Estimated by a model fitted to DFT

When interstitial K next to interstitial Zr in monoclinic ZrO2 (P21/c) is calculated with surrogate HSE06 (remark: shallow levels aren't counted), the transition level above valence band (+2/+1) is 4.24 eV.

When a complex of a substitutional W impurity at the Hf site and C at an interstitial site in monoclinic hafnia (P2₁/c) is calculated with ML-estimated HSE06 (remark: shallow levels aren't counted), the transition level above valence band (+6/+5) is 1.83 eV.

We ran ML-predicted HSE06 on interstitial Fe next to interstitial vanadium (V, which isn't a vacancy) in diamond cubic Si (Fd-3m) (remark: shallow levels aren't counted) and found that its transition level above valence band (+1/0) is 0.89 eV.